# Values estimated by a neural network (not calculations)

ML-HSE06 + SOC run on junction between Zn₀.₃₇₅Cd₀.₆₂₅Se and In₀.₄₃₇₅Al₀.₃₇₅Ga₀.₁₈₇₅As, pseudomorphic on InP(001) (remark: this method failed a lab check) finished: electron barrier from the first layer into the second = 0.3 eV
ML-r²SCAN+rVV10 run on orthorhombic Ag₂SiOS₂ [Imm2, orthorhombic], (0 1 0) face finished: surface energy = 0.4 J/m²
ML-HSE06, on the structure from r²SCAN run on SrNd2Ga2O7 [Cc] finished: electronic permittivity in HSE06 = 3.9
ML-r2SCAN run on monoclinic YWN₃ [C2/c, monoclinic], (0 0 1) face finished: surface energy = 1.4 J/m²
ML-DD-RSH-CAM run on cubic magnesium silicide [Fm3̄m, cubic], Li substituting for Mg (remark: further charges may be stable) finished: transition level above valence band (0/-1) = 0.0 eV
ML-r2SCAN run on rhombohedral Ba₂Mg₁₆Ga [R3m, rhombohedral] finished: estimated band gap = 0.0 eV
ML-r2SCAN run on orthorhombic Ca₃AgS₄ [Pmmm, orthorhombic], neutral S vacancy defect, S-rich limit finished: formation energy = 0.8 eV
ML-r2SCAN run on monoclinic CoPdPt [C2/m, monoclinic] finished: formation energy = -0.1 eV per atom
ML-r2SCAN run on MgGa6SiO12 [R-3] finished: electronic permittivity = 3.7
ML-r2SCAN run on Ru [P63/mmc], dilute Au solute finished: heat of solution from its element = 1.5 eV
ML-r2SCAN run on rhombohedral ZnSnS₃ [R3c, rhombohedral] finished: mean lattice thermal conductivity with one isotope of each element at 300 K by the Boltzmann equation in r2SCAN = 4 W/(m K)
ML-r2SCAN run on LiSrAsO4 [P31c] finished: shear modulus = 31 GPa
ML-r2SCAN run on Ag2TaNbO6 [P21212] (remark: without LO-TO splitting) finished: highest zone-center phonon frequency = 914 cm⁻¹
ML-HSE06 + SOC run on In0.9375Ga0.0625As/Hg0.1875Cd0.8125S0.8125Te0.1875 on InP(110) (remark: this method failed a lab check) finished: electron barrier from the first layer into the second = 0.1 eV
ML-r2SCAN run on body-centered cubic molybdenum, isolated Si impurity finished: heat of solution from its element = -0.5 eV
ML-HSE06 on a learned potential's paths run on orthorhombic BaBeH₂F₂ [Pnma, orthorhombic], vacancy-mediated F self-diffusion, ion charge: -1, path: the easiest finished: migration barrier = 0.6 eV
ML-r²SCAN+rVV10 run on a-Sc₅P₈₅Se₁₀ (remark: a learned potential made the glass) finished: formation energy = -0.1 eV/atom
ML-r²SCAN+rVV10 run on La(001) on fluorite-type CaF₂(111) (remark: this method failed a lab check) finished: work of separation = 0.6 J/m²
ML-r²SCAN+rVV10 run on As4O7Ba [P21/c], (010) surface finished: surface energy = 0.3 J/m²
ML-r2SCAN run on Na3Cd2RuO6 [C2/m] (remark: without LO-TO splitting) finished: highest zone-center phonon frequency = 599 cm⁻¹
ML-r2SCAN run on TbN [Fm-3m], (100) surface finished: surface energy = 1.1 J/m²
ML-r²SCAN with hybrid band edges run on amorphous SmLaO₃/GaN (remark: a learned potential made the glass; this method failed a lab check; 4f levels left out) finished: electron barrier = 1.5 eV
ML-r2SCAN run on triclinic Bi₃MnNb₁₂O₃₆ [P1, triclinic] finished: shear modulus = 60 GPa
ML-r2SCAN run on amorphous K41Al40Zn19 oxide (remark: a learned potential made the glass) finished: static dielectric constant = 8
ML-r2SCAN run on monoclinic CsCrP₂S₇ [C2, monoclinic] finished: hole mass = 6 m_e
ML-r²SCAN+rVV10 with HSE06 band edges run on orthorhombic CaZrO₃(001) on a perovskite YScO₃(110) substrate finished: valence offset (film less substrate) = -0.3 eV
ML-r²SCAN+rVV10 run on hexagonal gallium(III) telluride [P6₁, hexagonal] finished: estimated band gap = 1.0 eV
ML-r²SCAN+rVV10 with HSE06 band edges run on tetragonal MgHg₂ZnTe₄ [I4̄, tetragonal], Zn-on-Mg antisite defect, growth conditions giving the lowest defect formation energy (remark: further charges may be stable) finished: formation energy with Fermi level in mid gap = 0.0 eV
ML-r2SCAN run on KRbCuCl3F5 [I4/mcm] finished: formation energy = -1.7 eV per atom
ML-r²SCAN+rVV10 run on MnCr2HfS6 [R3], (01-12) surface finished: surface energy = 0.9 J/m²
ML-r2SCAN run on orthorhombic NiSi₂P₃ [Imm2, orthorhombic] (remark: without LO-TO splitting) finished: highest zone-center phonon frequency = 529 cm⁻¹
ML-r2SCAN run on orthorhombic NaScZrO₄ [Pmc2₁, orthorhombic] finished: mean linear thermal expansion at 300 K = 10 ppm/K